# Values estimated by a neural network for known or invented materials

ML-DFT-r2SCAN run on bismuth manganese vanadium nitride Bi2MnVN6 in R3, #146, at 300 K finished: phonon thermal conductivity of the isotopically pure crystal = 3.6 W/m·K
ML-r2SCAN+rVV10 run on amorphous (HfO2)0.682(Ta2O5)0.176(ZrO2)0.141 (remark: a learned potential made the glass) finished: Young's modulus = 132 GPa
an ML model of the study of a defect (r2SCAN, against HSE06's band edges, with one trapped carrier's self-interaction removed) run on calcium mercury oxide CaHgO2 in R-3m, #166, rubidium substitutional on calcium (remark: further charges may be stable) finished: formation energy of the defect with the Fermi level at mid-gap, under growth conditions that favour it = 1.84 eV
ML-r2SCANh run on ZrPoO4 in P2/c, #13 finished: static dielectric constant ε_0 = 50.8
ML-r2SCAN+rVV10 run on sodium manganese chromium sulfide Na3MnCr3S8 in R-3m, #166, (10-14) face, from the bulk band edges finished: ionization potential = 5.22 eV
ML-PBE0 run on potassium zirconium tin fluoride KZrSnF7 in Pmna, #53 finished: static dielectric constant ε_0 = 13.8
an ML model of a dielectric-dependent hybrid+SOC run on β-Al1.25In0.5Ga0.25O3/β-(Al0.75Ga0.25)2O3, pseudomorphic on β-Al0.5Ga1.5O3(001) (remark: this method failed a lab check) finished: CBO (β-Al1.5Ga0.5O3 − β-Al1.25In0.5Ga0.25O3) = 0.89 eV
ML-DFT-r2SCAN run on barium cobalt nitride BaCo2N2 in P-3m1, #164, (11-20) face finished: E_vac − E_F = 2.46 eV